Surrogate-model predictions

When the 1NN complex of a single Al vacancy with the Y-on-Al substitution in θ-Al2O3 is calculated with surrogate HSE06 (remark: shallow levels aren't counted), the ε(0/-1) referenced to the valence band edge is 1.22 eV.

We ran ML-HSE06 on La on Ga's site next to interstitial H in wurtzite GaN and found that its stabilization energy of the pair in La_Ga(0) + H_i(-1) → La_Ga–H_i(-1) is 0.46 eV.

When migration of interstitial molybdenum in SiC [P63mc] (4H, charge +3) is calculated with ML-HSE06, the long-range migration barrier is 3.07 eV.

We ran ML-HSE06 on the nearest-neighbour pair of the La-on-Hf substitution and the O interstitial in monoclinic HfO2 (remark: shallow levels aren't counted) and found that its 0/-1 thermodynamic level (from VBM) is 1.26 eV.

When Ta replacing a Zr atom next to substitutional Zn on the Zr sublattice in monoclinic ZrO2 is calculated with ML-predicted HSE06 (remark: shallow levels aren't counted), the 0/-1 thermodynamic level (from VBM) is 1.03 eV.

When the W_Al substitutional defect and Si occupying one Al site on neighbouring sites in wurtzite AlN is calculated with ML-HSE06 (remark: shallow levels aren't counted), the location of ε(0/-1) above the valence band edge is 4.92 eV.

When Li replacing a Si atom paired with a Sn atom occupying a Si site in α-quartz SiO2 is calculated with ML-HSE06 (remark: shallow levels aren't counted), the transition level above valence band (-2/-3) is 4.32 eV.

We ran estimated HSE06 on Ta on the In sublattice in the first coordination shell of the Fe-on-In substitution in bixbyite In2O3 [Ia-3] and found that its energy released by the reaction Fe_In(0) + Ta_In(+2) → Fe_In–Ta_In(+2) is 0.15 eV.